Machine-learning estimates, not calculations

Compound, Symmetry, System, Functional, Remark, Result
diamond, -, nearest-neighbour configuration of a single N atom replacing C and an extra Mn atom between lattice sites, surrogate HSE06, -, E_B (neutral) 3.78 eV
β-Si3N4, P63/m, Sn on Si's site next to a vacancy of Si, ML-predicted HSE06, -, "energy lowering upon pairing, Sn_Si(-2) + v_Si(-4) → Sn_Si–v_Si(-6) -1.76 eV"
orthorhombic Si2N2O, Cmc2_1, pair made of a Si vacancy defect and the vanadium interstitial, ML-HSE, shallow levels aren't counted, (0/1-) charge transition level above the VBM 2.85 eV
4H-SiC, P63mc, substitutional N on the C sublattice beside Be at a C site, ML-HSE06, -, binding energy when E_F lies at mid-gap 1.17 eV
CuAu-I ordered InGaAs2, P-4m2, "Al at a Ga site paired with Cu in place of one In atom, an ordered alloy", ML-estimated HSE06, -, binding energy in the neutral charge state 0.02 eV
monoclinic HfO2, -, first-neighbour pair formed by the Lu_Hf substitutional defect and a vacancy left by a missing Hf atom, ML-HSE06, -, fixed-charge binding energy (q = -3) -0.02 eV
ZnSe, -, "Y on Zn moving with a neighbouring V_Zn with charge -1, zinc-blende", ML-predicted r2SCAN, -, migration barrier 1.66 eV
cuprite (Cu2O), -, interstitial N beside Hf replacing a Cu atom, surrogate HSE06, -, binding energy (Fermi level at the conduction band's bottom) 1.04 eV
Si, -, sodium interstitial defect complexed with a vanadium interstitial defect, surrogate HSE, -, Eb for (Na_i–vanadium_i)⁰ formed from Na_i⁺ + vanadium_i⁰ + e⁻ (energy released on pairing) 0.57 eV
zinc-blende GaP, -, first-neighbour pair formed by a single P vacancy and the P vacancy, ML-predicted HSE06, -, binding energy of the complex formed via v_P(+1) + v_P(+1) → v_P–v_P(+2) 0.22 eV
sapphire (Al2O3), -, C replacing an Al atom beside Be substituting for Al, estimated HSE06, -, binding energy (positive if they attract) (Be_Al(-1) + C_Al(-3) → Be_Al–C_Al(-4)) -0.68 eV
cubic BN, -, Mg on B's site next to Sc on B's site, ML-HSE06, shallow levels aren't counted, ε(+1/0) referenced to the valence band edge 0.45 eV
rhombohedral LaAlO3, R-3c, complex of N in place of one O atom and Na substituting for Al, ML-estimated HSE06, -, binding energy (positive if they attract) (Fermi level at mid-gap) -0.61 eV
wurtzite GaN, -, Mo atom at an interstitial site [0], ML-predicted r2SCAN, -, kinetic barrier to long-range diffusion 1.66 eV
HfZrO4, Pc, "complex of an empty Hf lattice site and an extra Li atom between lattice sites at nearest-neighbour separation, an ordered alloy", ML-HSE06, -, binding energy with the Fermi level at the host's own trapped hole's level 1.74 eV
ZrO2, P21/c, "Zr-site Zn with an adjacent Zr vacancy in charge state -6, monoclinic", ML-estimated r2SCAN, -, migration barrier 2.11 eV